Approximate values from a learned model for real and hypothetical materials (not simulated directly)

compound & space group & case & method & remark & result \\
\hline
Tb$_{5}$Tc$_{2}$Si & I4/mcm, #140 & - & ML-r²SCAN & - & elastic constant (C44) 32.1 GPa \\
LaAuS2 & Pbcm & at 300 K & ML-r2SCAN+rVV10 & - & frequency below which heat is carried (90%) 124 cm-1 \\
AlCrS$_{3}$ & Cmc2$_{1}$, #36 & - & ML-r2SCAN+rVV10 & - & estimated gap slope with log volume 1.28 eV \\
Ti$_{46}$Ta$_{46}$Ni$_{8}$ metallic glass & - & - & ML-r²SCAN & a learned potential made the glass & mean coordination 12.5 \\